Machine-learning estimates, not calculations

| Crystal | Theory | Remark | W_sep [J/m2] |
|---|---|---|---|
| tetragonal CoSn2(100) on top of A15 Cr3Si(110) | ML-predicted r2SCAN+rVV10 | - | 3.78 |
| rhombohedral Ga2O3(01-12) on top of cubic Cs2PtCl6(100) | ML-predicted r2SCAN+rVV10 | - | 0.26 |
| delafossite PtCoO2(0001) on top of trigonal ZrSe2(0001) | ML-predicted r2SCAN+rVV10 | this method failed a lab check: work of separation | 2.42 |
| γ′-Cu3Al(001) on top of cubic YZn(110) | ML-predicted r2SCAN+rVV10 | - | 2.77 |
| Pm-3m BaMoO3(110) on Pm-3m LaSn3(100) | ML-predicted r2SCAN+rVV10 | - | 1.16 |
| tetragonal NbP(101) on top of hexagonal Mo2GaC(10-10) | ML-predicted r2SCAN+rVV10 | - | 2.46 |
| hexagonal Nb4AlC3(0001) on top of TaN(10-11) [P-6m2] | ML-predicted r2SCAN+rVV10 | - | 4.61 |
| tetragonal SnO2(101) on top of rhombohedral RbHoSe2(10-14) | ML-predicted r2SCAN+rVV10 | - | 0.95 |
| P6322 Ni3N(10-11) on Fm-3m Ca(110) | ML-predicted r2SCAN+rVV10 | - | 2.87 |
| cubic Nb3Pt(100) on top of cubic Fe(110) | ML-predicted r2SCAN+rVV10 | - | 4.61 |
| tetragonal Mn2Au(103) on top of hexagonal WC(10-11) | ML-predicted r2SCAN+rVV10 | - | 3.65 |
| orthorhombic Ta5B6(010) on top of orthorhombic AlGaN2(110) [wurtzite (10-10)] | ML-predicted r2SCAN+rVV10 | this method failed a lab check: work of separation | 2.97 |
| fcc Pt(100) on top of trigonal Ag2F(01-11) | ML-predicted r2SCAN+rVV10 | - | 2.3 |
| pyrite-type PdAs2(111) on top of hcp Os(0001) | ML-predicted r2SCAN+rVV10 | - | 3.37 |
| tetragonal Nb3B2(100) on top of β′-NbRu(110) | ML-predicted r2SCAN+rVV10 | - | 5.05 |
| I4/mcm Fe2B(001) on P21/m HfSe3(001) | ML-predicted r2SCAN+rVV10 | this method failed a lab check: work of separation | 1.74 |